These calculated values have been blurred a little, so none is exact.

Evaluating the E(solute at interface) − E(solute in bulk GaAs) for Te in place of As at the interface of Al0.5Ga0.5As on GaAs(001) (1.56×10¹⁴ per cm²) with approximate r²SCAN gives about 0.0 eV.
Method: approximate HSE06; property: ΔE_seg (bulk Si → interface); structure: Sb in place of Si at the interface of GaP on Si(001) (1.69×10¹⁴ per cm²); value: 0.0 eV.
At the approximate r²SCAN level, the E(solute at interface) − E(solute in bulk Si₀.₅Ge₀.₅) for substitutional As on Ge or Si sites at the Si₀.₅Ge₀.₅/Si(001) interface (0.84×10¹⁴ per cm²) (remark: the alloy is an ordered stand-in) is -0.09 eV.
We report the approximate HSE06 ΔE_seg (bulk Ge → interface) for the Ge/Si(001) heterojunction with Tl on an interfacial Ge or Si site (1.69×10¹⁴ per cm²) as 0.07 eV.
Approximate r²SCAN puts the E(solute at interface) − E(solute in bulk Si₀.₂₅Ge₀.₇₅) for arsenic replacing germanium or silicon at the interface between the Ge layer and the Si₀.₂₅Ge₀.₇₅(001) substrate (0.79×10¹⁴ per cm²) (remark: the alloy is an ordered stand-in) at about 0.05 eV.
Going by approximate HSE06, the ΔE_seg (bulk Si → interface) for an interstitial Li atom at the GaP-on-Si(001) interface (1.69×10¹⁴ per cm²) should be 0.00 eV.
According to approximate HSE06, the ΔE_seg (bulk Ge → interface) for interstitial H at the Ge/Si₀.₂₅Ge₀.₇₅(001) interface (1.59×10¹⁴ per cm²) (remark: the alloy is an ordered stand-in) equals 0.0 eV.
Method: approximate HSE06; property: E(solute at interface) − E(solute in bulk Si₀.₅Ge₀.₅); structure: an interstitial O atom at the Si₀.₅Ge₀.₅-on-Si(111) interface (1.95×10¹⁴ per cm²) (remark: the alloy is an ordered stand-in); value: 0.1 eV.
The approximate r²SCAN functional places the E(solute at interface) − E(solute in bulk Si₀.₂₅Ge₀.₇₅) for interstitial H at the Ge/Si₀.₂₅Ge₀.₇₅(001) interface (1.59×10¹⁴ per cm²) (remark: the alloy is an ordered stand-in) at 0.07 eV.
We report the approximate HSE06 E(solute at interface) − E(solute in bulk Al₀.₂₅Ga₀.₇₅As) for interfacial As-site S in the Al₀.₂₅Ga₀.₇₅As/GaAs(001) heterostructure (1.56×10¹⁴ per cm²) as about -0.08 eV.
Property: E(solute at interface) − E(solute in bulk GaN); system: interfacial N-site Se in the Al₀.₂₅Ga₀.₇₅N/GaN(0001) heterostructure (2.85×10¹⁴ per cm²); approximate HSE06 value: about 0.02 eV.
The approximate r²SCAN data give the E(solute at interface) − E(solute in bulk GaAs) for an interstitial Na atom at the GaAs-on-Ge(001) interface (1.55×10¹⁴ per cm²) as about -0.24 eV.
We report the approximate r²SCAN ΔE_seg (bulk Si → interface) for substitutional As on Ge or Si sites at the Si₀.₅Ge₀.₅/Si(110) interface (0.6×10¹⁴ per cm²) (remark: the alloy is an ordered stand-in) as about 0.00 eV.
For an interstitial Li atom at the Si₀.₇₅Ge₀.₂₅-on-Si(110) interface (0.6×10¹⁴ per cm²) (remark: the alloy is an ordered stand-in), we find the approximate r²SCAN ΔE_seg (bulk Si → interface) to be 0.0 eV.
